ML-r2SCAN gives Zr₂Ge (P4/nmm, No. 129) a formation energy of -0.8 eV atom⁻¹. ML-r2SCAN gives Ba₃ZnGa₃Cu₈Au₄ (C2/m, No. 12) a formation energy of -0.3 eV atom⁻¹.